a-(In2O3)0.325(WO3)0.291(MgO)0.238(GeO2)0.146
functional: ML-r2SCAN+rVV10
remark: a learned potential made the glass
per-atom formation energy: -2.09 eV/atom

SrTi2SnO6 in Amm2
functional: ML-DFT-r2SCAN
CBM effective mass: 1.25 m₀

monoclinic TaAsPt3Au3 in Cm
functional: ML-DFT-r2SCAN
free-carrier plasma frequency: 3.57 eV

RuNb/amorphous hafnium oxide
functional: ML-DFT-r2SCAN
remark: a learned potential made the glass
ideal work of separation with unrelaxed surfaces: 2.86 J/m2

monoclinic Co6Mn5Ge in C2/m, neutral Vac_Co defect, Co-rich
functional: ML-DFT-r2SCAN
E_f: 1.78 eV

orthorhombic YNbO8Te2 (010) surface in Cmce, from the bulk band edges
functional: ML-DFT-HSE06
valence band maximum below the vacuum level: 6.89 eV

P63/m Ca5P3O12F(11-20) on a Cmcm tantalum(V) nitride (110) substrate
functional: ML-r2SCAN+rVV10 with HSE06 band edges
valence band offset (Ca5P3O12F relative to Ta3N5): -2.37 eV

junction between indium antimonide and cadmium selenide on a (001) ZnTe substrate
functional: ML-HSE06 + SOC
remark: this method failed a lab check
valence band offset (InSb relative to CdSe): 1.71 eV

monoclinic ZnGaTiAs3O12 in Cc
functional: ML-r2SCAN+U
CBM effective mass: 7.0 m₀

a-Zn19As27Sb18Te36
functional: ML-r2SCAN with HSE06's shift
remark: a learned potential made the glass; this method failed a lab check
estimated E_g (Tauc): 0.76 eV

RuB2 on InAlAs2(001)
functional: ML-DFT-r2SCAN
interfacial energy: 1.53 J/m2

cubic Zn2IrRh in Fm-3m
functional: ML-DFT-r2SCAN
formation energy per atom: -0.31 eV/atom